Estimated by a model fitted to DFT

formula & functional & remark & work of separation [J/m²] \\
\hline
scheelite-structured BaWO$_4$(001)–Bi(0001) interface & ML-predicted r2SCAN+rVV10 & this method failed a lab check: a work of adhesion's change between two substrates & 0.27 \\